VY3O7 [C2221, no. 20]
functional: ML-hybrid DFT (HSE06)
predicted band gap: 2.8 eV

TiZnSiO5 [P21/m, no. 11]
functional: ML-hybrid DFT (HSE06)
predicted band gap: 4.8 eV